Surrogate-model predictions

Crystal, Method, Remark, Work of separation (WoS) [J/m²]
Nb3Ge (100) (Pm-3n) on a HfZrO4 (001) (P-1) [baddeleyite (001)] substrate, estimated r²SCAN+rVV10, this method failed a lab check: work of separation, 2.73
Ta (100) (Im-3m) on a MgMoO4 (110) (C2/m) substrate, estimated r²SCAN+rVV10, this method failed a lab check: work of separation, 2.35
Sr (10-10) (P6_3/mmc) on a SrMg2N2 (0001) (P-3m1) substrate, estimated r²SCAN+rVV10, this method failed a lab check: work of separation, 0.59
HfSi (001) (Pnma) on a HfIr3 (100) (Pm-3m) substrate, estimated r²SCAN+rVV10, -, 5.55
LaSeF (10-10) (P6_3/mmc) on a TmOI (001) (P4/nmm) substrate, estimated r²SCAN+rVV10, -, 0.14
Ta2GaC (0001) (P6_3/mmc) on a PdAs2 (111) (Pa-3) substrate, estimated r²SCAN+rVV10, -, 3.91
YPd3 (110) (Pm-3m) on a Sr2TiO4 (001) (I4/mmm) substrate, estimated r²SCAN+rVV10, this method failed a lab check: work of separation, 1.57
CsAgO (101) (I4/m) on a Ta3N5 (001) (Cmcm) substrate, estimated r²SCAN+rVV10, -, 1.39